ML-DFT-HSE06 gives nitrogen at the selenium position in InAgTeSe (Cc, no. 9) (remark: further charges may be stable) a (0/-) level relative to the valence band maximum of 0.03 eV.

ML-DFT-r2SCAN predicts that TaZr5C6 (R-3m, no. 166) has an electron-phonon resistivity at 300 K of 18.4 micro-ohm cm.

ML-r2SCAN+rVV10 with HSE06 band edges predicts that the Rh(111)/fluorite-type CeO2(111) interface has a barrier height Φ_Bn of 0.90 eV.

ML-BEEF-vdW, on RPBE's structures predicts that the (2-1-11) surface plane of V12Hf6CN2 (P-31m, no. 162) has a BEEF-vdW hydrogen adsorption energy E_ads of -1.11 eV.

ML-DFT-r2SCAN gives PbMg23Zn8S32 (P-42m) a formation energy per atom of -1.42 eV per atom.

ML-r2SCAN+D4 predicts that Sr10Ca2PuTeO13 (P1) has a K_0 of 83 GPa.

ML-DFT-HSE06 predicts that Ba2LaAuO6 (Fm-3m) has a predicted E_gap of 3.48 eV.

ML-HSE06 + spin-orbit coupling gives In0.75Ga0.25As/InAs0.8125P0.1875 on AlP0.375Sb0.625(110) (remark: this method failed a lab check) a barrier height for holes going from the first layer to the second layer of 0.00 eV.

ML-r2SCAN+rVV10 gives bcc V(110) on top of cubic SrO(100) (remark: this method failed a lab check) a work of interfacial separation of 1.20 J/m².

ML-DFT-r2SCAN predicts that CdBiS2Cl (Pnma, no. 62) (remark: without LO-TO splitting) has a highest Γ-point phonon frequency of 309 cm^-1.

ML-DFT-r2SCAN predicts that Mg5Hf4Sr (P4/mmm, no. 123) has an intraband plasma frequency of 2.81 eV.

ML-DFT-r2SCAN predicts that GeIrF6 (P312, no. 149) has a hole effective mass of 12.7 mₑ.

ML-r2SCAN+rVV10 predicts that melt-quenched amorphous GaAsSe (atomic ratio Ga:As:Se = 34:26:40) (remark: a learned potential made the glass) has a density (d) of 4.83 g/cm^3.

ML-DFT-r2SCAN gives Ni6Zn5Ge (Immm) an intraband plasma frequency of 5.63 eV.

ML-DFT-r2SCAN gives the Ga2AsP(001)/HfCo2 interface a specific interfacial energy of 0.68 J/m².

ML-DFT-r2SCAN gives the Ga2AsSb(110)/WB interface a specific interfacial energy of 1.70 J/m².

ML-r2SCAN+rVV10 gives orthorhombic Mo2C(010) on top of rhombohedral AlF3(10-11) (remark: this method failed a lab check) a work of interfacial separation of 1.28 J/m².

ML-r2SCAN with HSE06 band edges predicts that the AlP(001)/Ta3Au interface (remark: this method failed a lab check) has a barrier height Φ_Bn of 0.57 eV.

ML-r2SCAN+rVV10 gives orthorhombic Ag2O3(010) on top of orthorhombic BaCO3(101), coincidence cell 2 (remark: this method failed a lab check) a work of interfacial separation of 0.90 J/m².

ML-PBEsol + spin-orbit coupling predicts that Sn2Sc2Te3 (P4/mmm, no. 123) has an electron-phonon resistivity at 300 K of 37.3 micro-ohm cm.

ML-HSE06 + spin-orbit coupling gives the InGaAs (In fraction 0.6875)–Al0.375Ga0.625As0.5Sb0.5 heterointerface (substrate: AlAs(001)) (remark: this method failed a lab check) a barrier height for electrons going from the first layer to the second layer of 0.87 eV.

ML-DFT-r2SCAN predicts that the (100) surface of Cu2RuO5 (P21/c) has a workfunction of 6.27 eV.

ML-r2SCAN+rVV10 gives RbSrMgBr5 (C2/c) an effective mass of electrons of 0.38 mₑ.

ML-DFT-r2SCAN gives Ni13Al20Dy3La2 (Cm, no. 8) a K_0 of 118 GPa.

ML-DFT-r2SCAN gives Ra3Mn4Ga2Si3S18 (P21) a hole effective mass of 10.2 mₑ.

an ML model of a dielectric-dependent hybrid + spin-orbit coupling gives PbSnO3/LaScO3 on LaIn0.5Lu0.5O3(001) (remark: this method failed a lab check) a barrier height for electrons going from the first layer to the second layer of 2.63 eV.

ML-r2SCAN+rVV10 gives Bi2Sb4PdSe3O15 (P-1, no. 2) a K_0 of 33.9 GPa.

ML-HSE06 + spin-orbit coupling gives the Ge–ZnSSe (Se fraction 0.25) heterointerface (substrate: GaAs(001)) (remark: this method failed a lab check) a barrier height for holes going from the first layer to the second layer of 1.76 eV.

ML-DFT-r2SCAN gives Cu2TbLiP2 (P-3m1, no. 164) an electron-phonon resistivity at 300 K of 35.2 micro-ohm cm.

ML-DFT-r2SCAN gives Te4H3S8F6 (P-6m2, no. 187) a predicted E_gap of 0.16 eV.

ML-DFT-r2SCAN predicts that a dilute Ir solute in Pt (P6/mmm) has a ΔH_sol (elemental solute reference) of 0.12 eV.

ML-HSE06 + spin-orbit coupling gives AlAs0.6875P0.3125/Hg0.6875Cd0.3125S on InP(001) (remark: this method failed a lab check) a barrier height for electrons going from the first layer to the second layer of -1.09 eV.